Estimates, from a fitted model

Each compound, then its ML-estimated linear thermal expansion coefficient [ppm/K]
Mn(CoB)₂ = 10.2
WCl₂O₂ = 19.0
Gd₂GaSb₂ = 12.9
Nd₀.₀₁Y₀.₉₉PO₄ = 6.1
KMnV₃O₉ = 11.2
MgZrNiC = 10.2
Nd₀.₉₇Gd₀.₀₃ = 13.0
SrIrS₃ = 11.8